Estimates, from a fitted model

# ML-estimated fundamental gap [eV]; ML-estimated polycrystalline bulk modulus [GPa]
Tl₀.₉In₀.₈Sn₀.₂Se₂ | 1.66 25
Li₁.₉₆Na₀.₀₄GeO₃ | 5.86 67
NiH2Se2 | 1.25 30
AlHg4P0.3Br5.7 | 2.65 18
Cs₂Mn₂Se₃O₁₂ | 2.97 31
Cu₂ZnSn₀.₃₁Si₀.₆₉S₄ | 2.33 90
Sr₃ZnN₂O | 1.75 77
S₄SeAg₂ | 2.00 22
Ag0.9Tl0.1BiP2Se6 | 1.40 31
Cs₀.₅₆Rb₀.₄₄SnI₃ | 1.41 13
Ag₂H₁₂C₃S₃Br₁.₀₆Cl₀.₉₄N₆ | 3.76 16
tetragonal P₀.₉Ta₀.₁O₂ (I4₁/a, no. 88) | 3.21 25
Ca₁.₂₅Sr₃.₇₅Sb₃ | 1.36 35
KNdI3 (P63cm) | 1.32 15
K₂LiGa₃Se₆ | 2.69 27
Zn₀.₂₈Cd₀.₇₂Se | 1.89 55